Compound	Space group	Case	Method	Remark	Result
AgMg(110) bonded to HfN(001)	-	-	ML-r²SCAN+rVV10	this method failed a lab check	work of separation 1.84 J/m²
Cu2SnTe3(010)/YCuO2(10-10) stack	-	-	ML-r²SCAN+rVV10 with HSE06 band edges	this method failed a lab check	electron barrier 2.14 eV
(301) BaCdSe4Si surface	Fdd2, #43	from the bulk band edges	ML-DFT-HSE06	-	ionization energy 6.28 eV
amorphous SiO2/HfO2 with a dipole layer of P oxide	-	-	ML-DFT-r2SCAN	a learned potential made the glass; this method failed a lab check; the HfO2 is largely crystalline	threshold shift -0.478 V
(100) CoPd2Ti surface	Amm2, #38	-	ML-RPBE	-	adsorption energy of S by RPBE -2.04 eV
ZnMgSe (75% Zn)/InAlAs (81.25% In) heterostructure grown on GaAs(001)	-	-	ML-HSE06 + SOC	this method failed a lab check	electron barrier from the first layer into the second -0.50 eV
(001) AgPt2 surface	P2/m, #10	-	ML-DFT-r2SCAN	-	surface energy 1.36 J/m²
AgCrF6Mn	P321, #150	at 300 K	ML-r²SCAN+U	-	isotopically pure lattice thermal conductivity 1.27 W/(m K)